# A fitted model's guesses for known or invented materials (not calculations)

ML-r²SCAN predicts that WZnCoNi (Pmmm, orthorhombic) has a DOS(EF) (with SOC) of 0.395 per eV per atom.
ML-r²SCAN predicts that Ta₃Ru₂Au₂ (I4/mmm, tetragonal) has an absolute DOS spin polarization at EF of 1.9 %.